According to ML-r²SCAN+U, with HSE06's ε∞, monoclinic Zr2TiO6 [P21] has a static dielectric constant ε_0 of 32.5.
According to ML-r²SCAN+rVV10, tetragonal HfCs2F2Cl4 [I4/mmm] has an estimated energy band gap of 5.14 eV.
According to ML-r²SCAN+rVV10, Ba6Mn5Te8P3Se [Fmmm] has an estimated energy band gap of 0.07 eV.
At the ML-r2SCAN level, orthorhombic ZnBaAs2O5 [Cmcm] shows a formation energy from the elements of -1.85 eV/atom.